Values estimated by a neural network for materials that may not exist.

amorphous Si81Cr15Al4 oxynitride with 46% N by ML-r2SCAN with HSE06's shift (remark: a learned potential made the glass; this method failed a lab check) => predicted Tauc gap 3.85 eV
Zr3ScGaPb3O2 (space group P-4, tetragonal) by ML-r2SCAN => resistivity at 300 K 53 μΩ cm